Rough figures, taken from calculations and perturbed at random.

We report the approximate r²SCAN energy of the lowest-lying structure found with net charge -1 and pair distance 3.11 Å, referenced to the closest pair for C on N's site next to Ti on Si's site in β-Si3N4 (P63/m) as -0.67 eV.
With exchange and correlation described by approximate r²SCAN, the energy of the lowest-lying structure found with net charge +1 and pair distance 3.56 Å, referenced to the closest pair for B on C's site next to S on C's site in C (Fd-3m) is about 1.6 eV.
Applied to an oxygen–titanium divacancy in rutile O<sub>2</sub>Ti (remark: sensitive to the host's soft mode), approximate r²SCAN gives the energy of the lowest-lying structure found with net charge -2 and pair distance 3.56 Å, referenced to the closest pair as 0.93 eV.
Here the energy of the lowest-lying structure found with net charge +3 and pair distance 4.3 Å, referenced to the closest pair for a defect pair of a silicon-for-indium substitution and a vacancy on the oxygen sublattice in bixbyite In<sub>2</sub>O<sub>3</sub> is given by approximate r²SCAN as about 1.2 eV.
In the approximate r²SCAN description of a defect pair of a beryllium-for-silicon substitution and a sulfur-for-carbon substitution in 4H-CSi, the energy of the lowest-lying structure found with net charge 0 and pair distance 3.61 Å, referenced to the closest pair is about 1.9 eV.
In the approximate r²SCAN description of a defect pair of a fluorine-for-oxygen substitution and an yttrium-for-aluminum substitution in α-Al<sub>2</sub>O<sub>3</sub>, the energy of the lowest-lying structure found with net charge +1 and pair distance 4.33 Å, referenced to the closest pair is about -0.02 eV.
For a system consisting of a defect pair of a barium-for-hafnium substitution and a nitrogen-for-oxygen substitution in monoclinic HfO<sub>2</sub>, the approximate r²SCAN energy of the lowest-lying structure found with net charge -3 and pair distance 4.24 Å, referenced to the closest pair is about -0.1 eV.
